Estimated by a model fitted to DFT

| Crystal | Space group | System | Method | Remark | Result |
|---|---|---|---|---|---|
| 4H-SiC | - | nearest-neighbour pair of the Pt-on-C substitution and the C interstitial | estimated HSE06 | shallow levels aren't counted | location of ε(+2/+1) above the valence band edge 1.15 eV |
| ZrSiO4 | I41/amd | interstitial N next to interstitial Zr | ML-predicted HSE06 | shallow levels aren't counted | ε(0/-1) referenced to the valence band edge 5.75 eV |
| zinc-blende InP | - | extra, interstitial hydrogen atom beside hafnium in place of one indium atom | surrogate HSE06 | shallow levels aren't counted | +2/0 level, VBM-referenced 0.81 eV |
| C | Fd-3m | C at an interstitial site with O substituting for C as its nearest neighbour | ML-predicted HSE06 | shallow levels aren't counted | thermodynamic charge transition level (0/-1) from the valence band 3.72 eV |
| cubic Y2O3 | Ia-3 | Zn occupying one Y site in the first coordination shell of a single Y vacancy | ML-estimated HSE06 | shallow levels aren't counted | thermodynamic charge transition level (-3/-4) from the valence band 2.31 eV |
| zinc-blende ZnS | - | Re_Zn-V_Zn pair | surrogate HSE06 | shallow levels aren't counted | ε(-1/-2) referenced to the valence band edge 3.16 eV |
| wurtzite AlN | - | Be-on-Al substitution in the first coordination shell of the N_Al substitutional defect | surrogate HSE06 | shallow levels aren't counted | transition level above valence band (-3/-4) 5.17 eV |
| HfSiO4 | I41/amd | Mn_Hf-O_Hf complex | ML-predicted HSE06 | shallow levels aren't counted | E(+3/+2) − E_VBM 0.29 eV |
| α-Al2O3 | R-3c | P atom occupying an Al site paired with Sn replacing an Al atom | ML-HSE06 | shallow levels aren't counted | +1/-1 level, VBM-referenced 5.46 eV |
| wurtzite ZnO | - | Al_Zn-Cu_i pair | ML-predicted HSE06 | shallow levels aren't counted | transition level above valence band (+3/+2) 0.34 eV |
| zinc-blende SiGe | - | Ru on Ge's site next to Sn on Ge's site, an ordered alloy | ML-estimated HSE06 | shallow levels aren't counted | E(+2/+1) − E_VBM 0.39 eV |
| monoclinic HfO2 | P2_1/c, monoclinic | vanadium interstitial complexed with a vacancy on the hafnium sublattice | estimated HSE06 | shallow levels aren't counted | E(+/2+) - E_VBM 0.92 eV |
| α-quartz SiO2 | P3221 | Mg in place of one Si atom paired with P on the O site | ML-predicted HSE06 | shallow levels aren't counted | transition level above valence band (+1/0) 3.67 eV |
| bulk 2H-WSe2 | - | S on Se's site next to a vacancy of W | ML-predicted HSE06 | shallow levels aren't counted | transition level above valence band (0/-1) 0.47 eV |
| crystalline InGaZnO4, with Ga and Zn ordered in rows | - | N substituting for O in the first coordination shell of the Mn-on-Ga substitution | estimated HSE06 | shallow levels aren't counted | E(+4/+1) − E_VBM 0.97 eV |
| BN | F-43m | Ag_B-C_N complex | surrogate HSE06 | shallow levels aren't counted | thermodynamic +2/+1 level above the valence band 0.68 eV |
| wurtzite BeO | - | In on Be's site next to Li on Be's site | ML-predicted HSE06 | shallow levels aren't counted | +1/0 charge-state transition energy above the VBM 0.43 eV |
| monoclinic ZrO2 | - | Ag_Zr-Mg_Zr complex | surrogate HSE06 | shallow levels aren't counted | transition level above valence band (0/-1) 0.89 eV |
| bixbyite In2O3 | Ia-3 | one Cu atom in an interstitial position next to the Ge-on-In substitution | ML-estimated HSE06 | shallow levels aren't counted | energy of the +3/+2 transition above the valence band top 1.11 eV |
| rock-salt MgO | - | substitutional Cd on the Mg site and the Ga-on-Mg substitution side by side | estimated HSE06 | shallow levels aren't counted | ε(+1/-1) above the valence band maximum 5.63 eV |
| Hf0.5Zr0.5O2 in hafnia's polar orthorhombic form, with Hf and Zr in alternate (001) planes | - | Ca on Zr's site next to Ta on Zr's site | ML-estimated HSE06 | shallow levels aren't counted | transition level for -3/-5 relative to the VBM 5.48 eV |
| 2H-WS2 | - | La_W-V_S pair | ML-estimated HSE06 | shallow levels aren't counted | position of the +1/0 level above the VBM 0.3 eV |
| zinc-blende GaAs | - | Cl atom at an interstitial site paired with a Cl interstitial | ML-HSE06 | shallow levels aren't counted | 0/-2 thermodynamic level (from VBM) 1.18 eV |
| rutile TiO2 | - | nearest-neighbor pair of tungsten on the titanium site and nitrogen replacing an oxygen atom | ML-estimated HSE06 | shallow levels aren't counted | transition level for +8/+7 relative to the VBM 0.19 eV |